Estimated by a model fitted to DFT

Calculations on the Ca_Al–V_Al pair in theta-aluminium oxide with ML-predicted HSE06 yield an E_bind ((Ca_Al-V_Al)[-2] formed from Ca_Al[-1] + V_Al[-1], positive means attraction) of 0.23 eV.